{"formula": "MnIn3Fe6F25", "sg": "P21/m", "case": "(10-1) surface, from the bulk band edges", "xc": "ML-HSE", "ionisation energy [eV]": 6.78}
{"formula": "Ta4GaC3", "sg": "P63/mmc", "case": "Ga and Ta on each other's sites, charge: 0", "xc": "ML-r²SCAN", "formation energy of a close antisite pair [eV]": 4.21}
{"formula": "SrSn0.25Hf0.75O3–PbSnO3 heterointerface (substrate: BaTi0.25Ge0.75O3(001))", "xc": "an ML model of a dielectric-dependent hybrid + spin-orbit coupling", "remark": "this method failed a lab check", "conduction-band edge of PbSnO3 above that of SrHf0.75Sn0.25O3 [eV]": -2.52}
{"formula": "MnCo3Pd2(010) surface", "sg": "Cmmm, #65", "xc": "ML-r²SCAN", "specific surface energy [J/m²]": 1.77}
{"formula": "Fd-3m LaMg2(111) on Pnma SrH2(001)", "xc": "ML-r2SCAN+rVV10", "remark": "this method failed a lab check", "ideal work of separation (W_sep) [J/m²]": 0.96}
{"formula": "Nb", "sg": "Im-3m", "case": "dilute Mn solute", "xc": "ML-r²SCAN", "ΔH_sol (elemental solute reference) [eV]": 0.19}
{"formula": "Sc2HfN", "sg": "P3m1, #156", "case": "neutral vacancy on the N sublattice (V_N), N-rich growth conditions", "xc": "ML-r²SCAN", "formation energy [eV]": 4.55}
{"formula": "Ba2Lu6Se3S10", "sg": "P1, #1", "case": "S-site O (O_S)", "xc": "ML-r2SCAN+rVV10 with HSE06 band edges", "remark": "further charges may be stable", "trap level Et − Ev (+/0) [eV]": 0.10}
{"formula": "Ca3Mn2Al5Pt24", "sg": "P4/mmm, #123", "xc": "ML-r²SCAN", "bulk elastic modulus [GPa]": 196}
{"formula": "non-crystalline Al22.5W12.2B2.2O41.6N21.4", "xc": "ML-r²SCAN", "remark": "a learned potential made the glass", "static dielectric constant ε0": 11.0}
{"formula": "non-crystalline gallium-silicon-selenium (3 at.% Ga, 6 at.% Si and 91 at.% Se)", "xc": "ML-r2SCAN+D3", "remark": "a learned potential made the glass", "per-atom formation energy [eV per atom]": -0.04}
{"formula": "In0.875Ga0.125As0.125P0.875–AlSb0.125As0.875 heterointerface (substrate: GaAs(110))", "xc": "ML-HSE06 + spin-orbit coupling", "remark": "this method failed a lab check", "conduction-band edge of AlAs0.875Sb0.125 above that of In0.875Ga0.125As0.125P0.875 [eV]": 0.17}
{"formula": "2L-AcPS4", "xc": "ML-r2SCAN+rVV10", "remark": "this method failed a lab check", "work of adhesion (Wad) [J/m²]": 0.248}
{"formula": "LuNbO3", "sg": "Pnma", "xc": "ML-r²SCAN", "r2SCAN electronic dielectric constant": 7.27}
{"formula": "Zn(OI)2·I2O", "sg": "Cc, #9", "xc": "ML-r²SCAN", "static εr": 11.8}
{"formula": "Na2CaOsN4", "sg": "I-42m", "xc": "ML-r²SCAN", "static εr": 11.2}